Output of a DFT surrogate for materials that may not exist (not calculations).

Rb3OMgBeAl4Se2S8 (P1) by ML-r²SCAN → ε_∞ (r2SCAN) 3.67
NaCuGe2Te3 (Cm) by ML-HSE06 → electronic contribution to the dielectric constant 16.8
BaSr2Mo6S3O27 (I-42m) by ML-HSE06 → electronic contribution to the dielectric constant 3.25
YSiO4 (C2) by ML-HSE06 → electronic contribution to the dielectric constant 3.09
RbTlTe (Pnma) by ML-r2SCAN and r2SCAN+rVV10 → electronic contribution to the dielectric constant 6.70
RbH (Cmcm) by ML-HSE06 → electronic contribution to the dielectric constant 2.69
BaSrScInS5 (Pm) by ML-HSE06 → electronic contribution to the dielectric constant 5.38
VCu4AsO9 (P2_1) by ML-HSE06, on the structure from r2SCAN+U → electronic contribution to the dielectric constant 4.36
Mg2CdO3 (C2/m) by ML-HSE06 → electronic contribution to the dielectric constant 3.61
CuZnP2O7 (P-1) by ML-r²SCAN → electronic contribution to the dielectric constant 3.32
AgCo4O6F (C2) by ML-r²SCAN → electronic contribution to the dielectric constant 8.4
AgCuCr2Se4 (P-6m2) by ML-HSE06 → electronic contribution to the dielectric constant 8.7
LaYO2(O2) (P2_1/m) by ML-r2SCAN0 → electronic contribution to the dielectric constant 3.46
BaSr7Sn8F48 (Fm-3m) by ML-r²SCAN → ε_∞ (r2SCAN) 1.98
Ag2PdW2O7 (C2/c) by ML-r²SCAN → electronic contribution to the dielectric constant 5.93
BaO (Fm-3m) by ML-r²SCAN → electronic contribution to the dielectric constant 4.00